Surrogate-model predictions

| Formula | Method | Remark | Work of separation [J/m²] |
|---|---|---|---|
| cubic ZnS(110) with a BaAg5(11-21) overlayer | surrogate r²SCAN+rVV10 | this method failed a lab check: work of separation | 0.9 |
| P63/mmc ZrNi3(10-10) on Fm-3m VN(100) | surrogate r²SCAN+rVV10 | - | 2.8 |
| I-42d AgAlS2(101) on I4/mmm Ba4Sb2O(001) | surrogate r²SCAN+rVV10 | - | 1.1 |
| Ni2B(101) with a Nb2C(100) overlayer | surrogate r²SCAN+rVV10 | - | 4.3 |